Estimated by a model fitted to DFT

- wurtzite GaN (P63mc), Cd on Ga's site next to Hf on Ga's site: ML-estimated HSE06 binding energy (positive if they attract) (Cd_Ga(-1) + Hf_Ga(+1) → Cd_Ga–Hf_Ga(0)) 0.56 eV
- α-Al2O3, Sr at a site normally held by Al immediately neighbouring a single O vacancy: ML-HSE06 binding energy evaluated at the valence band's top 1.35 eV
- 2H-AlN, nearest-neighbour configuration of Ga at a site normally held by Al and Sn on the Al sublattice: ML-HSE06 binding energy at E_F = mid-gap 0 eV
- bixbyite In2O3, nearest-neighbour configuration of the Ti_In substitutional defect and a single Be interstitial: ML-estimated HSE06 binding energy for E_F pinned at the conduction band's bottom -0.51 eV
- β-Ga2O3, single Br atom replacing O paired with one Ti atom in place of a host Ga atom at nearest-neighbour distance: surrogate HSE06 Fermi-level-dependent binding energy at the host's own trapped hole's level -0.61 eV
- baddeleyite-type HfO2, complex of tin replacing a hafnium atom and an iron atom at an interstitial site: ML-estimated HSE06 stabilization energy of the pair in Sn_Hf(-2) + Fe_i(-1) → Sn_Hf–Fe_i(-3) 0.19 eV
- SiGe, ordered as zinc blende (the real alloy is random), V_Si vacancy next to an extra, interstitial beryllium atom: surrogate HSE06 fixed-charge binding energy for v_Si(-2) + Be_i(0) → v_Si–Be_i(-2) 2.03 eV
- 4H-SiC, nearest-neighbour configuration of one Cr atom in an interstitial position and the As-on-Si substitution: surrogate HSE06 binding energy (positive if they attract) (As_Si(+1) + Cr_i(+1) → As_Si–Cr_i(+2)) -0.43 eV
- monoclinic ZrO2, Ge on the Zr sublattice in the first coordination shell of S substituting for O: ML-predicted HSE06 stabilization energy of the pair in Ge_Zr(-2) + S_O(0) → Ge_Zr–S_O(-2) 0.67 eV
- Si-I, S_Si-Cr_i pair: ML-HSE06 neutral complex dissociation energy 1.4 eV
- diamond, Sb at a C site beside Sb on the C site: estimated HSE06 binding energy (positive if they attract) (between neutral defects) -2.21 eV
- 2H-WSe2, Mo on the W sublattice with the Be-on-W substitution as its nearest neighbour: surrogate HSE06 stabilization energy of the pair in Be_W(-2) + Mo_W(0) → Be_W–Mo_W(-2) -0.09 eV